Surrogate-model predictions

hexagonal MgTe(10-10)/tetragonal SrWO4(112) junction
functional: ML-predicted r2SCAN+rVV10
work of separation W_sep: 0.8 J m-2

orthorhombic InI(010)/ε-ZnO2H2(001) junction
functional: ML-predicted r2SCAN+rVV10
work of separation W_sep: 0.6 J m-2

monoclinic Te2O5(001)/trigonal SrSb2O6(10-11) junction
functional: ML-predicted r2SCAN+rVV10
work of separation W_sep: 0.9 J m-2

cubic CdTe(110)/orthorhombic Sc2Te3(001) junction
functional: ML-predicted r2SCAN+rVV10
work of separation W_sep: 0.4 J m-2

cubic RuTe2(110)/cubic BaF2(110) junction
functional: ML-predicted r2SCAN+rVV10
work of separation W_sep: 0.5 J m-2

Pm-3m TiTc(111) on P-3m1 HfS2(0001)
functional: ML-predicted r2SCAN+rVV10
remark: this method failed a lab check: work of separation
work of separation W_sep: 2 J m-2

Re(0001) on AlN(10−10) (wurtzite structure)
functional: ML-predicted r2SCAN+rVV10
remark: this method failed its lab check
work of separation W_sep: 2.8 J m-2

CsCl-type TiTc(100)/cubic BP(110) junction
functional: ML-predicted r2SCAN+rVV10
remark: this method failed a lab check: work of separation
work of separation W_sep: 4.3 J m-2